bilayer CrPSe3 was studied in ML-r2SCAN+rVV10 (remark: this method failed a lab check), where its work of separation equals 0.287 J/m². glassy Ge0.73Ta0.17Al0.1O2.035 was studied in an ML model of a learned potential, where its density equals 3.87 g/cm³. Within ML-r2SCAN, BaSrNiIr4 (113) in P2/m is found to have a work function of 3.19 eV. Chromium on the copper site in orthorhombic Cu2ZnSiS4 was studied in ML-HSE06 (remark: further charges may be stable), where its transition level above valence band (+1/0) equals 0.85 eV. glassy Te0.49Ta0.41Hf0.1Ox was studied in ML-r2SCAN with HSE06's shift (remark: a learned potential made the glass; this method failed a lab check), where its predicted Tauc gap equals 3.95 eV. Zr12Sn3VO32 in I-42m was studied in ML-r2SCAN, where its hole mass equals 18.5 m_e. SrYNaSe2S in P2_12_12 (at 300 K) was studied in ML-r2SCAN+rVV10, where its isotopically pure lattice thermal conductivity equals 2.40 W/(m K). Within ML-HSE06, GeSiSb2As4O13 in P2_1 (remark: without LO-TO splitting) is found to have a top optical phonon of 1016 cm-1. WRe (103) in P4/nmm was studied in ML-r2SCAN, where its work function equals 4.71 eV. Within ML-HSE06, Cs2PoTeO6 in Fm-3m is found to have a predicted band gap of 1.99 eV. glassy Si0.63Al0.24Sc0.08Ti0.05OxNy (N/(N+O) = 0.28) was studied in an ML model of a learned potential, where its density equals 2.75 g/cm³. C7H8Cl2O4 in C2 was studied in ML-r2SCAN, where its mean lattice thermal conductivity with one isotope of each element at 300 K by the Boltzmann equation in r2SCAN equals 1.30 W/(m K).